Properties predicted by machine learning (not first-principles results)

Within ML-r²SCAN, Ir2La2Y3 (C2/m, no. 12) is found to have a best-axis ρλ of 19 ×10⁻¹⁶ Ω m².